At the ML-r2SCAN meta-GGA level, a film of ZrGe2 on AlAs(110) shows an interfacial energy of 0.8 J/m2. At the ML-HSE06 hybrid DFT level, a (010)-oriented surface of Hg5La6O14 (P21/c) (from the bulk band edges) shows an ionization potential (IP) of 6.0 eV. According to ML-r2SCAN+rVV10, a (01-13)-oriented surface of BiAuSe (P3m1) has a work function of 4.4 eV. According to ML-r2SCAN+rVV10, amorphous Sb48In9Se43 (remark: a learned potential made the glass) has an energy of formation of -0.2 eV/atom.